compound, theory, remark, n-SBH [eV]
"Mo₃Ge/Si(111), with interfacial Sb", ML-r²SCAN with HSE06 band edges, this method failed a lab check, 0.42
PtSn/BAs(001), ML-r²SCAN with HSE06 band edges, this method failed a lab check, 1.39
TiPdGe/α-Ga₂O₃(0001), ML-r²SCAN with HSE06 band edges, this method failed a lab check, 0.28
Mo₃Si/β-Ga₂O₃(100), ML-r²SCAN with HSE06 band edges, this method failed a lab check, 0.36
Lu₅Si₃/β-Ga₂O₃(001), ML-r²SCAN with HSE06 band edges, this method failed a lab check, -0.13
Nb₃Au₂/AlN(0001̄), ML-r²SCAN with HSE06 band edges, this method failed a lab check, 2.29
Zr3In on GaN(0001), ML-r²SCAN with HSE06 band edges, this method failed a lab check, 0.91
Sc₃RuC₄/InP(100), ML-r²SCAN with HSE06 band edges, this method failed a lab check, 0.11
NiGe/c-BN(110), ML-r²SCAN with HSE06 band edges, this method failed a lab check, 2.79
ZrNi/Ga₂AsP(110), ML-r²SCAN with HSE06 band edges, this method failed a lab check, 0.94
ScIr2 on 3C-SiC(001), ML-r²SCAN with HSE06 band edges, this method failed a lab check, 0.58
"Y₂In/Si(100), with interfacial S", ML-r²SCAN with HSE06 band edges, this method failed a lab check, 0.15
VNi₂Ga/6H-SiC(0001̄), ML-r²SCAN with HSE06 band edges, this method failed a lab check, 1.06
ScB₁₂/6H-SiC(0001), ML-r²SCAN with HSE06 band edges, this method failed a lab check, 0.81
PdTe₂/SiGe(100), ML-r²SCAN with HSE06 band edges, this method failed a lab check, 0.65
NiB on InP(001), ML-r²SCAN with HSE06 band edges, this method failed a lab check, 0.36
"Sc₅Si₃/Si(110), with interfacial Hf", ML-r²SCAN with HSE06 band edges, this method failed a lab check, 0.22
Ag on 4H-SiC(000-1), ML-r²SCAN with HSE06 band edges, this method failed a lab check, 1.53
PdH on BeTe(001), ML-r²SCAN with HSE06 band edges, this method failed a lab check, 1.72
Pd₅B₂/AlGaAs₂(110), ML-r²SCAN with HSE06 band edges, this method failed a lab check, 0.95
"RhBi/Si(100), with interfacial In", ML-r²SCAN with HSE06 band edges, this method failed a lab check, 0.63
Er/β-Ga₂O₃(2̄01), ML-r²SCAN with HSE06 band edges, this method failed a lab check; 4f levels left out, -0.15
IrGe on AlN(0001), ML-r²SCAN with HSE06 band edges, this method failed a lab check, 3.03
LaIr₂/Ge(111), ML-r²SCAN with HSE06 band edges, this method failed a lab check, 0.51
Y5Ge3 on ZnO(10-10), ML-r²SCAN with HSE06 band edges, this method failed a lab check, -0.25
BaGe/β-Ga₂O₃(100), ML-r²SCAN with HSE06 band edges, this method failed a lab check, -0.03
ZrOs on Ge(110), ML-r²SCAN with HSE06 band edges, this method failed a lab check, 0.42
RhSi/GaN(0001̄), ML-r²SCAN with HSE06 band edges, this method failed a lab check, 0.52
LaZn5 on GaN(0001), ML-r²SCAN with HSE06 band edges, this method failed a lab check, 0.79
Ti₃SiC₂/β-Ga₂O₃(100), ML-r²SCAN with HSE06 band edges, this method failed a lab check, -0.01
NbB/4H-SiC(0001̄), ML-r²SCAN with HSE06 band edges, this method failed a lab check, 1.56
ErZn₁₂/AlGaN₂(0001̄), ML-r²SCAN with HSE06 band edges, this method failed a lab check; 4f levels left out, 2.23